Read every value below as a machine-learned estimate of what the stated method would give, not as a calculation or measurement. Some random noise has been added.

For a single platinum interstitial added to the vacancy-centred Te3V cluster in diamond cubic Si (Fd-3m), we find the ML-HSE06 hybrid DFT attachment energy (one extra neutral interstitial joining a neutral cluster, positive if bound) to be about 1.63 eV.
Property: segregation energy (dopant energy at the best interface site minus that inside the semiconductor); system: a single aluminum atom replacing Si at the ZrAg/Si(100) interface (remark: an idealized interface); ML-r2SCAN meta-GGA value: -1.7 eV.
In this work, the binding energy (positive if they attract) (between neutral defects) for S on Si's site next to interstitial H in zinc-blende SiGe (F-43m, an ordered alloy) at the ML-HSE06 hybrid DFT level is 1.8 eV.
Property: E_bind for neutral defects (positive = bound); system: the complex formed by antimony on the oxygen site and the oxygen self-interstitial in C-type scandia; ML-HSE06 hybrid DFT value: 3.12 eV.
We consider an overlayer of Ir(111) on baddeleyite-type ZrO2(111) with 7.1e14 atoms/cm² of boron at the buried interface (remark: this method failed a lab check: a work of adhesion's change between two substrates), for which the ML-r²SCAN+rVV10 interfacial work of separation (both surfaces relaxed, impurity retained by the one that binds it more strongly) is 2.0 J/m2.
We report the ML-r2SCAN meta-GGA relaxed film-substrate work of separation for CuZn(110) deposited over fluorine at a dose of 3.4e14 cm^-2 on Mo2C(111) (remark: not checked against measurements) as 1.1 J/m2.
Property: impurity-modified work of separation; system: Cu(001) on VN(110) with 2.8 magnesium atoms per square nanometre trapped beneath the film (remark: this method has passed no lab check, and failed one on pairs that react); ML-r²SCAN+rVV10 value: about 2.6 J/m2.
With the ML-HSE06 hybrid DFT functional, the binding energy of the complex for neutral defects (positive = bound) for interstitial B next to interstitial Mn in zinc-blende GaP (F-43m) works out to 2.81 eV.
Note that the ML-r2SCAN meta-GGA bulk-to-interface transfer energy (dopant energy at the best interface site minus that in the semiconductor) for an interface between Bi (arsenic type) and Si(111) containing substitutional selenium (remark: an idealized interface) is about -1.8 eV.
Result for interstitial niobium at the interface that Ge(110) forms with Y3Si5 (remark: an idealized interface), ML-r2SCAN meta-GGA level, segregation energy (negative when the best interface site is more stable than a site inside the semiconductor): -2.29 eV.
Note on Sc$_{\mathrm{Cu}}$-Cu$_{\mathrm{i}}$ in cuprite (copper(I) oxide): pair binding energy (neutral pair from neutral constituents, isolated defects minus complex) with ML-HSE06 hybrid DFT is 0.9 eV.
Note on Rh(111) on α-cristobalite-type SiO2(111) with 0.59 ML of chromium between them (remark: not checked against measurements): relaxed work of separation with ML-r2SCAN meta-GGA is 1.60 J/m2.
The short answer is that the ML-HSE06 hybrid DFT sequential binding energy (energy with which the preformed neutral cluster holds one further neutral interstitial) for an interstitial sulfur atom held at a vacancy whose nearest neighbours include one Se in diamond-cubic germanium (Fd3̄m) is 3.00 eV.
As for an interface holding a sheet density of 3.8e14 fluorine atoms per cm² between CuAu(101) and Zr-terminated ZrB2(0001) (remark: this method has passed no lab check, and failed one on pairs that react), the relaxed separation energy per unit area with ML-r²SCAN+rVV10 comes out at about 2.3 J/m2.
For a vacant site bordered by one Sn and one Sb in substitutional positions in germanium (Ge) (remark: all defects neutral), the total vacancy-dopant binding energy at the ML-HSE06 hybrid DFT level of theory is 2.65 eV.
For an extra niobium atom between lattice sites located at the Si(111)/Rh boundary (remark: an idealized interface), ML-r2SCAN meta-GGA gives the solute segregation energy (energy with the dopant at its preferred interface site less that with it in the semiconductor) as -2.4 eV.
The table lists the ML-HSE06 hybrid DFT total neutral-cluster binding energy for a vacancy whose nearest neighbours include two Al and two C in Si-I as 2.8 eV.
